# Output of a DFT surrogate for known or invented materials (not simulated directly)

Q: What does ML-r2SCAN+rVV10 give for tetragonal KS3TlZr (space group I-4m2)?
A: The hole effective mass mh* is 0.75 m₀.

Q: What does ML-r2SCAN+rVV10 give for rhombohedral Br6Ga5I6In2Tl5 (space group R3)?
A: The hole effective mass mh* is 0.58 m₀.

Q: What does ML-r2SCAN give for trigonal AgF6RbTc (space group P-31c)?
A: The hole effective mass mh* is 30.0 m₀.

Q: What does ML-r2SCAN give for monoclinic Ca4Cl2I5O2SbZn2 (space group P21/c)?
A: The hole effective mass mh* is 1.84 m₀.

Q: What does ML-r2SCAN+rVV10 give for orthorhombic KNaSe3 (space group Cmc21)?
A: The hole effective mass mh* is 1.96 m₀.

Q: What does ML-r2SCAN give for rhombohedral B8In4IrO24Sb3 (space group R-3)?
A: The hole effective mass mh* is 8.6 m₀.

Task: estimate the ML-r2SCAN result for antifluorite Na2O.
Answer: hole effective mass mh* 6.4 m₀

Task: estimate the ML-r2SCAN result for orthorhombic BaN2V (space group Cmce).
Answer: hole effective mass mh* 1.58 m₀

Task: estimate the ML-r2SCAN result for H4GaRuS6 (space group C2).
Answer: hole effective mass mh* 3.12 m₀

Task: estimate the ML-r2SCAN result for monoclinic In5Se12Tb3 (space group P21/m).
Answer: hole effective mass mh* 1.45 m₀

Q: What does ML-r2SCAN+rVV10 give for monoclinic Mg3SeTe2 (space group Pc)?
A: The hole effective mass mh* is 1.22 m₀.

Q: What does ML-r2SCAN give for tetragonal ClFSn (space group I4/mmm)?
A: The hole effective mass mh* is 1.41 m₀.

Q: What does ML-r2SCAN give for orthorhombic O21Sc2Ti6Y4 (space group Ima2)?
A: The hole effective mass mh* is 3.7 m₀.

Q: What does ML-r2SCAN+rVV10 give for monoclinic C12H21BiO (space group P21)?
A: The hole effective mass mh* is 5.7 m₀.

Task: estimate the ML-r2SCAN+rVV10 result for hexagonal B5Ca15O9P5S6 (space group P63/mmc).
Answer: hole effective mass mh* 1.81 m₀

Q: What does ML-r2SCAN+rVV10 give for C16H13BrINO (space group P-1)?
A: The hole effective mass mh* is 7.5 m₀.

Task: estimate the ML-r2SCAN+U+rVV10 result for K4Ca3Mo10I12O13 (space group P-3).
Answer: hole effective mass mh* 3.9 m₀

Task: estimate the ML-r2SCAN+U result for tetragonal LaMg6Mn4O18SrW (space group I-4).
Answer: hole effective mass mh* 4.1 m₀

Task: estimate the ML-r2SCAN result for monoclinic AsCa2O12Sb2Ta (space group C2/m).
Answer: hole effective mass mh* 5.4 m₀

Task: estimate the ML-r2SCAN+rVV10 result for monoclinic As5GaO12Ti (space group C2/m).
Answer: hole effective mass mh* 2.28 m₀

Q: What does ML-r2SCAN+rVV10 give for monoclinic AlCaGe2NaSe6 (space group P21/m)?
A: The hole effective mass mh* is 1.08 m₀.

Q: What does ML-r2SCAN+rVV10 give for U(Si2O4)2·2H2O (space group C2/c)?
A: The hole effective mass mh* is 38 m₀.

Task: estimate the ML-r2SCAN+rVV10 result for monoclinic Bi3LaTe6 (space group P21/m).
Answer: hole effective mass mh* 0.87 m₀

Task: estimate the ML-r2SCAN result for monoclinic AmCs3F8 (space group C2/c).
Answer: hole effective mass mh* 27.7 m₀